Estimated by a model fitted to DFT

When an yttrium–phosphorus defect pair (Y<sub>Hf</sub>–P<sub>O</sub>) in o-HfO<sub>2</sub> in Pca2<sub>1</sub>, No. 29 is calculated with ML-estimated hybrid DFT (HSE06), the E<sub>b</sub> (energy cost of separating the pair) for (P<sub>O</sub>–Y<sub>Hf</sub>)<sup>0</sup> formed from P<sub>O</sub><sup>+</sup> + Y<sub>Hf</sub><sup>-</sup> is 0.33 eV.

We ran ML-hybrid DFT (HSE06) on a complex of vanadium substituting for silicon and copper substituting for silicon in 4H-SiC in P6<sub>3</sub>mc, No. 186 (remark: shallow levels aren't counted) and found that its E<sub>c</sub> − ε(0/-) is 2.18 eV.